ML-r²SCAN, quasi-harmonic to first order predicts that SrMo2O6 [P4/m] has an average linear CTE at 300 K (r2SCAN) of 7.1 ppm/K. ML-r²SCAN+rVV10 predicts that amorphous Si–Hf–O (24 at.% Si, 9.3 at.% Hf and 66.7 at.% O) (remark: a learned potential made the glass) has a dens. of 3.90 g cm⁻³. ML-DFT-r2SCAN predicts that Sr3MgAu3 intermetallic [C2/m] has a heat of formation of -0.72 eV per atom. ML-r²SCAN with HSE06's shift gives amorphous Na–Si–B–P–O (16.7 at.% Na, 15.1 at.% Si, 5.4 at.% B, 4.6 at.% P and 58.2 at.% O) (remark: a learned potential made the glass; this method failed a lab check) a predicted E_Tauc of 6.19 eV. ML-r²SCAN and r²SCAN+rVV10 predicts that Sn2Se3S [Cm] has an electronic contribution to the dielectric constant of 8.3. ML-DFT-r2SCAN gives GaNbO3 (gallium niobium oxide) [C2/m] (remark: without LO-TO splitting) a highest optical phonon frequency at Γ of 816 1/cm. ML-r²SCAN+rVV10 with HSE06 band edges gives the CuAu(101)/CaCO3(10−14) interface an electron Schottky barrier of 4.04 eV. ML-r²SCAN with HSE06 band edges gives N on O's site in KMgP3O9 [P-6c2] (remark: further charges may be stable) a (−/0) thermodynamic transition level above the valence band edge of 2.38 eV. ML-DFT-r2SCAN predicts that Sr24In29Au3 intermetallic [C2/m] has an elastic shear modulus of 20.9 GPa. ML-DFT-r2SCAN predicts that S and Hf on each other's sites in Hf9S2 [I41/amd] (charge: 0) has an E_f (close antisite pair) of 2.72 eV. ML-r²SCAN+rVV10 predicts that cubic BP(110) on a tetragonal Hf5Te4(110) substrate (remark: this method failed a lab check) has a W_sep of 1.17 J/m2. ML-DFT-r2SCAN gives a dilute Al solute in Cr [Im-3m] a solution enthalpy referenced to the pure solute element of -0.40 eV. ML-r²SCAN+rVV10 gives C38H34Br2P2Re [P-1] a me* of 14.0 m0. ML-r²SCAN with HSE06 band edges gives Sr on Se's site in SrSe [F-43m] (in the growth that favours it most) (remark: further charges may be stable) a defect formation energy with EF halfway between the VBM and CBM of 1.25 eV. ML-DFT-r2SCAN gives the (011) surface of Ti4Re3Al intermetallic [Pmmm] a surface energy per unit area of 2.66 J/m2. ML-DFT-r2SCAN gives ZnBaCl2F2 [Cmc21] a K0 of 39.5 GPa.